# Values estimated by a neural network for real and hypothetical materials

We ran ML-r2SCAN meta-GGA on melt-quenched amorphous Mo67B33 (at.%) (remark: a learned potential made the glass) and found that its E_form is 0.0 eV/atom.
We ran ML-r²SCAN+rVV10 on glassy (Ta2O5)0.449(ZrO2)0.304(HfO2)0.246 (remark: a learned potential made the glass) and found that its E_form is -3.3 eV/atom.
We ran ML-r²SCAN+rVV10 on amorphous Te53C47 oxide (remark: a learned potential made the glass) and found that its E_form is -1.5 eV/atom.
When glassy (SiO2)0.878(Y2O3)0.058(SrO)0.063 is calculated with ML-r²SCAN+rVV10 (remark: a learned potential made the glass), the E_form is -3.1 eV/atom.
We ran ML-r²SCAN+rVV10 on amorphous Zn45Ga21In22Sn12 oxide (remark: a learned potential made the glass) and found that its E_form is -1.7 eV/atom.
When glassy (B2O3)0.429(TeO2)0.413(Nb2O5)0.095(Ta2O5)0.063 is calculated with ML-r²SCAN+rVV10 (remark: a learned potential made the glass), the E_form is -2.2 eV/atom.
When glassy Ge26Sb7Te58S9 (at.%) is calculated with ML-r²SCAN+rVV10 (remark: a learned potential made the glass), the E_form is 0.0 eV/atom.
We ran ML-r²SCAN+rVV10 on glassy Si50Sb16Te6Se28 (at.%) (remark: a learned potential made the glass) and found that its E_form is 0.0 eV/atom.
When glassy (B2O3)0.328(SiO2)0.453(K2O)0.131(SrO)0.088 is calculated with ML-r²SCAN+rVV10 (remark: a learned potential made the glass), the E_form is -2.7 eV/atom.
When glassy Ag10Sb20Se70 (at.%) is calculated with ML-r²SCAN+rVV10 (remark: a learned potential made the glass), the E_form is 0.0 eV/atom.
When amorphous Al46Mo43P11 oxide is calculated with ML-r²SCAN+rVV10 (remark: a learned potential made the glass), the E_form is -2.7 eV/atom.
When glassy Si13Te19Se15S53 (at.%) is calculated with ML-r²SCAN+rVV10 (remark: a learned potential made the glass), the E_form is -0.2 eV/atom.
When amorphous S52Zn29Mg19 oxide is calculated with ML-r²SCAN+rVV10 (remark: a learned potential made the glass), the E_form is -2.1 eV/atom.
We ran ML-r²SCAN+rVV10 on glassy (Ta2O5)0.485(HfO2)0.292(ZrO2)0.169(Al2O3)0.054 (remark: a learned potential made the glass) and found that its E_form is -3.2 eV/atom.
We ran ML-r²SCAN+rVV10 on glassy (HfO2)0.734(Lu2O3)0.196(Al2O3)0.07 (remark: a learned potential made the glass) and found that its E_form is -3.7 eV/atom.
We ran ML-r²SCAN+rVV10 on glassy (Al2O3)0.46(TiO2)0.54 (remark: a learned potential made the glass) and found that its E_form is -3.3 eV/atom.
When glassy Si0.62Al0.23Hf0.15O1.043N0.561 is calculated with ML-r²SCAN+rVV10 (remark: a learned potential made the glass), the E_form is -2.4 eV/atom.
We ran ML-r²SCAN+rVV10 on glassy (GeO2)0.41(SiO2)0.34(BaO)0.25 (remark: a learned potential made the glass) and found that its E_form is -2.5 eV/atom.
We ran ML-r²SCAN+rVV10 on amorphous Si57La30Mg13 oxynitride with 90% N (remark: a learned potential made the glass) and found that its E_form is -1.5 eV/atom.
We ran ML-r²SCAN+rVV10 on amorphous Al83Ta12Zr5 oxide (remark: a learned potential made the glass) and found that its E_form is -3.2 eV/atom.
When amorphous Zr71Si22La7 oxide is calculated with ML-r²SCAN+rVV10 (remark: a learned potential made the glass), the E_form is -3.5 eV/atom.
We ran ML-r²SCAN+rVV10 on glassy (In2O3)0.504(SnO2)0.346(WO3)0.15 (remark: a learned potential made the glass) and found that its E_form is -1.8 eV/atom.
When glassy Ca23Te42Se16S19 (at.%) is calculated with ML-r²SCAN+rVV10 (remark: a learned potential made the glass), the E_form is -0.6 eV/atom.
When glassy (Nb2O5)0.582(Ta2O5)0.236(TiO2)0.182 is calculated with ML-r²SCAN+rVV10 (remark: a learned potential made the glass), the E_form is -2.9 eV/atom.
When glassy Sb9P6Te81S4 (at.%) is calculated with ML-r²SCAN+rVV10 (remark: a learned potential made the glass), the E_form is 0.1 eV/atom.
We ran ML-r2SCAN meta-GGA on melt-quenched amorphous Fe53Co32P15 (at.%) (remark: a learned potential made the glass) and found that its E_form is -0.1 eV/atom.
When amorphous Sb21Al14Se65 is calculated with ML-r²SCAN+rVV10 (remark: a learned potential made the glass), the E_form is -0.4 eV/atom.
When glassy (In2O3)0.55(SiO2)0.233(MgO)0.217 is calculated with ML-r²SCAN+rVV10 (remark: a learned potential made the glass), the E_form is -2.1 eV/atom.
We ran ML-r²SCAN+rVV10 on amorphous Sb22Te56S22 (remark: a learned potential made the glass) and found that its E_form is 0.0 eV/atom.
We ran ML-r²SCAN+rVV10 on glassy (Nb2O5)0.486(Bi2O3)0.162(La2O3)0.153(GeO2)0.198 (remark: a learned potential made the glass) and found that its E_form is -2.7 eV/atom.
When glassy Ga8Te76Se16 (at.%) is calculated with ML-r²SCAN+rVV10 (remark: a learned potential made the glass), the E_form is 0.0 eV/atom.
We ran ML-r²SCAN+rVV10 on glassy Si23As13Sb7Te57 (at.%) (remark: a learned potential made the glass) and found that its E_form is 0.0 eV/atom.